Estimated by a model fitted to DFT

{"formula": "Mo₂N(100) (I4₁/amd) on a TaNi₂(110) (I4/mmm) substrate", "xc": "estimated r²SCAN+rVV10", "separation work [J/m^2]": 4.2}
{"formula": "Al(110) (Fm3̄m) on an YMg(100) (Pm3̄m) substrate", "xc": "estimated r²SCAN+rVV10", "separation work [J/m^2]": 2.2}
{"formula": "Pnma TiB(001) on R-3m CuGaO2(01-12)", "xc": "estimated r²SCAN+rVV10", "remark": "this method failed a lab check: work of separation", "separation work [J/m^2]": 3.1}
{"formula": "Ba₄As₂O(101) (I4/mmm) on a ScAlN₂(100) (Pmc2₁) [wurtzite (11-20)] substrate", "xc": "estimated r²SCAN+rVV10", "separation work [J/m^2]": 1.4}
{"formula": "I4/mmm Th2N2Te(102) on Fm-3m CaS(100)", "xc": "estimated r²SCAN+rVV10", "separation work [J/m^2]": 0.8}
{"formula": "Co₂Si(001) (Pnma) on a SrAu₂O₄(100) (I4₁/a) substrate", "xc": "estimated r²SCAN+rVV10", "remark": "this method failed a lab check: work of separation", "separation work [J/m^2]": 3.1}
{"formula": "Nb₅Ge₃(110) (I4/mcm) on a RbIO₃(112̄0) (R3m) substrate", "xc": "estimated r²SCAN+rVV10", "remark": "this method failed a lab check: work of separation", "separation work [J/m^2]": 3.3}
{"formula": "DyH₂(111) (Fm3̄m) on a TeO₃(0001) (R3̄c) substrate", "xc": "estimated r²SCAN+rVV10", "remark": "this method failed a lab check: work of separation", "separation work [J/m^2]": 5.4}
{"formula": "HoRh(111) (Pm3̄m) on a MoSi₂(101) (I4/mmm) substrate", "xc": "estimated r²SCAN+rVV10", "separation work [J/m^2]": 3.9}
{"formula": "I4/mcm Ba3SiO5(001) on Pnna GeAsSe(001)", "xc": "estimated r²SCAN+rVV10", "separation work [J/m^2]": 0.4}
{"formula": "Pm-3m YbPd(110) on P6222 NbGe2(0001)", "xc": "estimated r²SCAN+rVV10", "separation work [J/m^2]": 2.4}
{"formula": "Pd₃Te₂(110) (Cmcm) on a Pr₂O₂S(0001) (P3̄m1) substrate", "xc": "estimated r²SCAN+rVV10", "remark": "this method failed a lab check: work of separation", "separation work [J/m^2]": 0.8}